Surrogate-model predictions

compound	symmetry	system	theory	binding energy (C_{Hf}^{×} + S_{O}^{••} → (C_{Hf}–S_{O})^{••}, energy released on pairing) [eV]
monoclinic HfO2	P21/c, #14	oxygen-site sulfur adjacent to hafnium-site carbon (SO–CHf)	ML-HSE06	3.12